{"compound": "Li₅YS₄", "space_group": "P2/m, #10", "method": "ML-HSE06", "estimated bandgap energy [eV]": 3.33}
{"compound": "CuInSnSe4", "space_group": "I-4", "method": "ML-r²SCAN", "ε_elec from r2SCAN": 9.1}
{"compound": "(331) AgSi₂ surface", "space_group": "Fm3̄m, #225", "method": "ML-r²SCAN", "work function φ [eV]": 4.54}
{"compound": "SrBiO₂Br", "space_group": "Cmcm, #63", "system": "substitutional La impurity at the Sr site", "method": "ML-r²SCAN with HSE06 band edges", "remark": "further charges may be stable", "charge-state transition level (0/+1) referenced to the VBM [eV]": 3.68}
{"compound": "(101) NdNiGa surface", "space_group": "Pnma, #62", "method": "ML-r²SCAN", "work function φ [eV]": 2.67}
{"compound": "B₂Hf₂O₇/Si₃Ge stack", "method": "ML-r²SCAN with hybrid band edges", "remark": "a learned potential made the glass; this method failed a lab check", "conduction band offset (B₂Hf₂O₇ relative to Si₃Ge) [eV]": 2.28}
{"compound": "Na2Pd3B", "space_group": "P6/mmm", "method": "ML-r²SCAN", "incompressibility [GPa]": 86}
{"compound": "Ag3SiP7", "space_group": "P21/m", "method": "ML-r²SCAN", "shear modulus μ [GPa]": 42.0}
{"compound": "amorphous Ge6S80Te14", "method": "ML-r²SCAN+rVV10", "remark": "a learned potential made the glass", "dens. [g/cm^3]": 2.81}
{"compound": "BaZnAl₂S₅", "space_group": "P4̄2₁m, #113", "system": "temperature: 300", "method": "ML-r²SCAN", "r2SCAN-BTE orientationally averaged lattice thermal conductivity at 300 K in the isotopically pure limit [W/m·K]": 2.94}
{"compound": "amorphous SiO2/HfO2 with an oxide layer of Pb", "method": "ML-r²SCAN", "remark": "a learned potential made the glass; this method failed a lab check; the HfO2 is largely crystalline", "threshold-voltage change (ΔV_TH) [V]": -0.914}
{"compound": "Li₃Zn₂SbO₆", "space_group": "C2/m, #12", "system": "substitutional F impurity at the O site", "method": "ML-r²SCAN with HSE06 band edges", "remark": "further charges may be stable", "charge-state transition level (-1/0) referenced to the VBM [eV]": 3.85}
{"compound": "amorphous Zr35Y32Si29Co4 oxide", "method": "ML-r²SCAN+rVV10", "remark": "a learned potential made the glass", "energy of formation [eV atom⁻¹]": -3.48}
{"compound": "(211) Fe₃Sn surface", "space_group": "Pm3̄m, #221", "method": "ML-r²SCAN", "work function φ [eV]": 4.31}
{"compound": "Bi7Ta3O18", "space_group": "P1", "system": "W on Ta's site", "method": "ML-HSE06", "remark": "further charges may be stable", "charge-state transition level (0/+1) referenced to the VBM [eV]": 2.77}
{"compound": "Mg₃Hf/Al₂O₃ gate stack, interfacial oxygen 2 nm⁻²", "method": "ML-r²SCAN", "remark": "a learned potential made the glass; this method failed a lab check", "WF_eff [eV]": 3.35}